Task: estimate the ML-r2SCAN meta-GGA result for KAg₂SbS₄ (I4̄2m).
Answer: electronic part of the relative permittivity at the r²SCAN level 5.9

Task: estimate the ML-HSE06 hybrid DFT result for Mg₂Be₄Se₅S (Fddd).
Answer: optical dielectric constant 5.0

Q: What does ML-r2SCAN meta-GGA give for Sr₄ZrTe₃O₃ (I4₁/a)?
A: The optical dielectric constant is 5.5.

Task: estimate the ML-r2SCAN meta-GGA result for Li₄P₂O₇ (tetralithium diphosphate) (P1̄).
Answer: electronic part of the relative permittivity at the r²SCAN level 2.3

Task: estimate the ML-r2SCAN meta-GGA result for Ag₄TeO₅ (P1̄).
Answer: electronic part of the relative permittivity at the r²SCAN level 6.2

Task: estimate the ML-HSE06, on the structure from r2SCAN result for BaCa(O2)2 (C2).
Answer: high-frequency dielectric constant (HSE06) 3.0

Task: estimate the ML-HSE06 hybrid DFT result for Eu₃AuO₆ (europium gold oxide) (P1̄).
Answer: optical dielectric constant 4.6

Task: estimate the ML-HSE06 hybrid DFT result for HfSn₃O₈ (hafnium tin oxide) (Immm).
Answer: optical dielectric constant 3.9

Task: estimate the ML-r2SCAN meta-GGA result for HgZn₂PI₃ (Pmm2).
Answer: electronic part of the relative permittivity at the r²SCAN level 5.8

Task: estimate the ML-HSE06 hybrid DFT result for Mn2Ga2Ge5B2O18 (P21/m).
Answer: optical dielectric constant 3.3

Task: estimate the ML-r2SCAN and r2SCAN+rVV10 result for RbBa₂PaPbS₆ (P1̄).
Answer: optical dielectric constant 5.4

Task: estimate the ML-HSE06 hybrid DFT result for GdYCu₂O₂Te₂ (Cm).
Answer: optical dielectric constant 7.4

Q: What does ML-r2SCAN meta-GGA give for Ba₂HgN₂ (barium mercury nitride) (Ibam)?
A: The electronic part of the relative permittivity at the r²SCAN level is 7.9.

Q: What does ML-r2SCAN meta-GGA give for Cs₂PaSI₅ (I4mm)?
A: The electronic part of the relative permittivity at the r²SCAN level is 3.8.

Task: estimate the ML-HSE06 hybrid DFT result for NH₄AuMoO₄ (P1̄).
Answer: optical dielectric constant 3.6

Q: What does ML-r2SCAN and r2SCAN+rVV10 give for Tm₂TeS₂ (Immm)?
A: The optical dielectric constant is 6.2.

Q: What does ML-HSE06 hybrid DFT give for RaB4S7 (Pmn21)?
A: The optical dielectric constant is 5.7.

Q: What does ML-r2SCAN meta-GGA give for SbS₂ (I4₁/a)?
A: The electronic part of the relative permittivity at the r²SCAN level is 11.

Task: estimate the ML-r2SCAN meta-GGA result for CaAgScTe₃ (calcium silver scandium telluride) (Cc).
Answer: electronic part of the relative permittivity at the r²SCAN level 10

Task: estimate the ML-r2SCAN and HSE06 result for Sr₃Li₉Hf₂ZrAs₉ (P2₁/c).
Answer: optical dielectric constant 7.5

Q: What does ML-HSE06 hybrid DFT give for Nd₄V₂Cu₃O₁₃ (neodymium vanadium copper oxide) (C2/m)?
A: The optical dielectric constant is 5.3.

Task: estimate the ML-HSE06 hybrid DFT result for RbAsF6 (R-3).
Answer: optical dielectric constant 1.9

Q: What does ML-HSE06 hybrid DFT give for BaCa(SO₄)₂ (P3̄)?
A: The optical dielectric constant is 2.5.

Task: estimate the ML-HSEsol result for LuAsO₄ (lutetium orthoarsenate) (I4₁/amd).
Answer: optical dielectric constant 3.3

Q: What does ML-r2SCAN meta-GGA give for Ra2ZrHfN4 (P4mm)?
A: The optical dielectric constant is 6.8.

Q: What does ML-r2SCAN meta-GGA give for Ga₂TeS₄ (P4₂/mcm)?
A: The electronic part of the relative permittivity at the r²SCAN level is 7.1.

Q: What does ML-HSE06 hybrid DFT give for La2SiO4(CO3) (P-1)?
A: The optical dielectric constant is 3.3.

Q: What does ML-r2SCAN meta-GGA give for Ca₂₃Zn₈SnSe₃₂ (calcium zinc tin selenide) (P2₁)?
A: The electronic part of the relative permittivity at the r²SCAN level is 5.7.

Q: What does ML-r2SCAN meta-GGA give for Li6MoO6 (R-3)?
A: The electronic part of the relative permittivity at the r²SCAN level is 3.7.

Q: What does ML-r2SCAN meta-GGA give for K3TlAs2P14 (R-3)?
A: The electronic part of the relative permittivity at the r²SCAN level is 6.4.

Q: What does ML-HSE06 hybrid DFT give for In₂MoO₆ (indium molybdenum oxide) (Cmmm)?
A: The optical dielectric constant is 5.0.

Q: What does ML-r2SCAN and r2SCAN+rVV10 give for Ge2SiO4 (P21/c)?
A: The optical dielectric constant is 3.6.